Machine-learning estimates, not calculations

Formula	Functional	Remark	Work of separation per unit area [J m-2]
Fm-3m Rh(111) on Pnma Pd3B(001)	ML-predicted r2SCAN+rVV10	-	3.7
Pnma TaVO5(010)/P-3m1 La2O2Se(0001)	ML-predicted r2SCAN+rVV10	-	1
P-3m1 Sc2C(0001)/Fm-3m PbSe(100)	ML-predicted r2SCAN+rVV10	this method failed a lab check: work of separation	2.4
Cmcm Fe3Al2Si4(010)/P4_2/mnm MoO2(100)	ML-predicted r2SCAN+rVV10	-	2.2
P21/m NbSe3(10-1) on Fd-3m C(110)	ML-predicted r2SCAN+rVV10	this method failed a lab check: work of separation	0.5
Fm-3m Au(100)/Pnma PtSi(011)	ML-predicted r2SCAN+rVV10	-	2.4
Pm-3m LuMg(100)/Pnma Cr3C(010)	ML-predicted r2SCAN+rVV10	-	3.8
Pnma YCuS2(100)/Pm-3m BaZrO3(100)	ML-predicted r2SCAN+rVV10	-	0.9